Machine-learning estimates, not calculations

Crystal  Functional  Remark  Work of separation [J/m²]
Sn(100) grown on LaRh(001)  ML-predicted r2SCAN+rVV10  -  2.12
Hf2Te(001) grown on TmMg(100)  ML-predicted r2SCAN+rVV10  -  1.87
Pm-3m NbRh3(100) on I4/mmm Ba4Sb2O(001)  ML-predicted r2SCAN+rVV10  this method failed a lab check: work of separation  1.87
perovskite CaSnO3(001) grown on Sr3SiO(100)  ML-predicted r2SCAN+rVV10  -  1.6